Estimates, from a fitted model

For each compound: ML-estimated average atomic volume [Å³]; ML-estimated highest phonon frequency [cm^-1]; ML-estimated Debye temperature [K]; ML-estimated formation enthalpy [eV per atom]; ML-estimated rigidity modulus [gigapascals]
CsZrNi = 34.9 263 130 -0.13 8.1
Sr₄Sn₂B₁₀Os₆Pt = 14.99 764 343 -0.45 81
Zn2IO = 21.0 568 194 -1.14 19.0
cobalt hydride CoH₃ = 5.81 1665 644 0.09 68
SrLiS₂.₄Se₀.₆B = 21.0 917 287 -1.41 20.1
ScPRu = 14.91 393 440 -1.27 103
Ca₂Pr₃GaBi₃Pt₅ = 23.1 206 190 -0.98 31.9
Pnma Gd₂Ge₄Pt₃ = 18.42 256 244 -0.93 48.7
P2₁/c ScSbO₄ = 11.54 801 623 -2.66 103
Cs₂MoC₂Br₅O₄ = 26.5 1526 135 -1.36 6.2
Co₂SO₃F₂ = 12.17 1047 395 -1.70 32.5
I4/mmm SrAg2C2 = 18.83 1257 260 0.18 30.5
iron lead fluoride FePb₂F₇ = 14.54 560 246 -2.47 23.0
P2₁/m Sr₂SiNaClO₄ = 15.84 984 391 -3.07 36.3
lutetium aluminum copper oxide LuAl₄Cu₃O₁₂ = 8.94 751 676 -2.47 129
gallium nickel bromide Ga₂NiBr₈ = 30.4 326 140 -0.91 7.3